Estimates for ideal, clean interfaces

compound	functional	remark	work of separation [J/m²]
film of Pt₃Sn(111) on B-ended YB₂(0001) (aluminium diboride type)	ML-predicted r²SCAN+rVV10	this method has passed no lab check, and failed one on pairs that react	4
film of Tl(0001) on SiC(101̄0) (4H structure)	ML-predicted r²SCAN+rVV10	this method failed its lab check	1.6
film of Pb(001) on N-ended Ta₂N(0001) (ε-Fe2N type)	ML-predicted r²SCAN+rVV10	this method has passed no lab check, and failed one on pairs that react	0.8
cubic ZrIr₃(110) on top of orthorhombic Pd₂B(110)	ML-predicted r²SCAN+rVV10	-	3.6